crystal, symmetry, functional, largest frequency gap in the phonon band structure [1/cm]
hexagonal Sn3Ti5, "P6_3/mcm, No. 193", ML-DFT-r2SCAN, 1
tetragonal Pd2KSe2, "I4/mmm, No. 139", ML-DFT-r2SCAN, 12